Task: estimate the ML-r²SCAN result for ScCo<sub>2</sub>Pt (P4/mmm).
Answer: interband contribution to ε<sub>2</sub> at 0.5 eV 25.1

Q: What does ML-r²SCAN give for SrIrGa<sub>3</sub> (I4mm)?
A: The interband contribution to ε<sub>2</sub> at 0.5 eV is 51.